Surrogate-model predictions (not simulated directly):

With ML-r2SCAN+rVV10, we obtain for Ba(110) on TiO2(101) (anatase structure) (remark: this method failed a lab check) a work of separation of 1.72 J/m². With ML-r2SCAN+rVV10, we obtain for Cd(0001) bonded to α-MoB-type WB(112) (remark: this method failed a lab check) a work of separation of 1.67 J/m². With ML-r2SCAN+rVV10, we obtain for Pb(111) on PbO(001) (litharge structure) (remark: this method failed a lab check) a work of separation of 0.33 J/m². Calculations on Li(110) on Al-ended Ta2AlC(0001) (211 MAX structure) with ML-r2SCAN+rVV10 (remark: this method failed a lab check) yield a work of separation of 2.05 J/m². With ML-r2SCAN+rVV10, we obtain for Sn(100) bonded to WSi-ended W5Si3-type W5Si3(110) (remark: this method failed a lab check) a work of separation of 2.61 J/m². With ML-r2SCAN+rVV10, we obtain for Mg(0001) on NaTaO3(001) (orthorhombic perovskite structure) (remark: this method failed a lab check) a work of separation of 0.96 J/m². With ML-r2SCAN+rVV10, we obtain for Ga(010) bonded to rutile-type RuO2(110) (remark: this method failed a lab check) a work of separation of 2.22 J/m². Calculations on Cu(111) bonded to B-ended aluminium diboride-type ZrB2(0001) with ML-r2SCAN+rVV10 (remark: this method failed a lab check) yield a work of separation of 4.16 J/m². With ML-r2SCAN+rVV10, we obtain for TiAl(101) bonded to α-MoB-type MoB(112) (remark: this method failed a lab check) a work of separation of 4.13 J/m². With ML-r2SCAN+rVV10, we obtain for RuAl(110) on Ga2O3(01−12) (corundum structure) (remark: this method failed a lab check) a work of separation of 1.92 J/m². Calculations on Cu(111) bonded to α-MoB-type WB(112) with ML-r2SCAN+rVV10 (remark: this method failed a lab check) yield a work of separation of 3.53 J/m². With ML-r2SCAN+rVV10, we obtain for Sb(0001) bonded to Sr-ended orthorhombic perovskite-type SrHfO3(101) (remark: this method failed a lab check) a work of separation of 0.37 J/m².